Formula, Theory, Remark, Hole barrier from the first layer into the second [eV]
"interface of AlxGa1−xP (x = 0.125) with AlAs, pseudomorphic on GaAs(001)", ML-HSE06 + spin-orbit coupling, this method failed a lab check, 0.22
"interface of AlxGa1−xAs (x = 0.1875) with Ge, pseudomorphic on Ge(001)", ML-HSE06 + spin-orbit coupling, this method failed a lab check, -0.67
InP/Al0.9375Ga0.0625As0.6875Sb0.3125 on InP(110), ML-HSE06 + spin-orbit coupling, this method failed a lab check, -0.38
"interface of GaN with InxGa1−xN (x = 0.0625), pseudomorphic on AlN(0001)", ML-HSE06 + spin-orbit coupling, this method failed a lab check, -0.13
"interface of InAs with InSb, pseudomorphic on CdTe(110)", ML-HSE06 + spin-orbit coupling, this method failed a lab check, -0.42
"interface of In0.3125Ga0.6875As0.1875Sb0.8125 with Al0.9375Ga0.0625As0.0625Sb0.9375, pseudomorphic on InP(110)", ML-HSE06 + spin-orbit coupling, this method failed a lab check, 0.43
"interface of AlAs with Al0.75Ga0.25As0.9375P0.0625, pseudomorphic on Al0.9375Ga0.0625As(001)", ML-HSE06 + spin-orbit coupling, this method failed a lab check, -0.13
In0.75Al0.25P0.75Sb0.25/Cd0.875Mg0.125S0.875Se0.125 on InP(001), ML-HSE06 + spin-orbit coupling, this method failed a lab check, 1.36
"interface of HgxZn1−xSe (x = 0.0625) with AlAs1−xSbx (x = 0.4375), pseudomorphic on GaAs(001)", ML-HSE06 + spin-orbit coupling, this method failed a lab check, -1.11
InAs0.625P0.375/In0.0625Ga0.9375Sb on InAs0.9375P0.0625(110), ML-HSE06 + spin-orbit coupling, this method failed a lab check, -0.80
Ge0.9375Sn0.0625/Si on GaAs(110), ML-HSE06 + spin-orbit coupling, this method failed a lab check, 0.75
"interface of Ge with ZnxMg1−xSe (x = 0.75), pseudomorphic on In0.6875Ga0.3125As(001)", ML-HSE06 + spin-orbit coupling, this method failed a lab check, 1.63